Properties predicted by machine learning for materials that may not exist (not simulated directly):

Mg2Fe5B4 (Fmmm) / ML-r²SCAN / cohesive energy 4.77 eV/atom
orthorhombic La3RuN5 (Amm2) / ML-r2SCAN+rVV10 / Young's modulus 152 GPa
tetragonal Tl2PbF4 (I4/mmm) / ML-r²SCAN / hole mass (in the ab plane) 0.97 m_e
tetragonal WNi2Zn3 (P4/mmm) / ML-r²SCAN / elastic constant (C12) 114 GPa
orthorhombic Y2Ir2Mg (Immm) / ML-r²SCAN / elastic constant (C11) 175 GPa
Ru2I5Cl (Amm2) / ML-r2SCAN+rVV10 / interband ε2 (1.5 eV) 4.41
monoclinic Li2Tl2US4 (C2/m) / ML-r2SCAN shifted to the HSE06 gap / refractive index at long wavelengths 2.38
Ag2HfIrO5 (P21/c) / ML-r²SCAN / Poisson ratio 0.374
CaBiTi(AsO4)3 (R3c) / ML-r2SCAN with spin–orbit coupling / valence spin splitting coefficient α 0.0833 eV Å
tetragonal Ti7Cd7Ag14MoS30 (I-42m) / ML-r2SCAN+rVV10 / zero point energy 34.7 meV/atom
rhombohedral Sr5Cu2O8 (R-3) / ML-r²SCAN / electron polaron binding 174 meV
orthorhombic CeAl8Pd2Pt2 (Pmn21) / ML-r²SCAN / volume 17.2 Å³/atom
tetragonal BaZn4Au5 (P4/mmm) / ML-r²SCAN / elastic constant (C66) 31.1 GPa
Zn3Ge2S2 (R-3m) / ML-r²SCAN / lowest plasmon 13.8 eV
orthorhombic La2MnGa2Ir4Rh (F222) / ML-r²SCAN / interband ε2 (5 eV) 8.15
Zn2CuTeO6 (C2/c) / ML-r2SCAN+U and HSE06 / strongest infrared line 498 cm-1
trigonal Sr2La2YInOs2 (P3m1) / ML-r²SCAN / unscreened plasma energy of free electrons 2.19 eV
orthorhombic Na2BO2(OH) (Pnma) / ML-r²SCAN / predicted gap slope with log volume -5.02 eV
cubic TiZn2 (Fd-3m) / ML-r²SCAN / mean phonon frequency 172 cm-1
monoclinic Nb6V4Ir3Ru2O35 (C2/c) / ML-r2SCAN+rVV10 / magnetisation 0.020 T
Zn2Rh3Ge5 (P-1) / ML-r²SCAN / density 8.38 g/cm³
orthorhombic VZn5FeRu2W2 (Amm2) / ML-r²SCAN / cohesive energy with spin-orbit coupling 4.03 eV/atom
orthorhombic LiCaZrF7 (Pnma) / ML-r²SCAN / vibrational free energy (200 K) 42.8 meV/atom
tetragonal AgHg2LuTe4 (I-42m), Hg_Ag center, under the most favorable growth conditions for the defect / ML-r2SCAN with HSE06 band edges (remark: further charges may be stable) / formation energy with Fermi level at valence band top (charge +1) -0.58 eV